1. η-carbide-type Ti₄Co₂O: ML-r²SCAN Poisson coefficient 0.276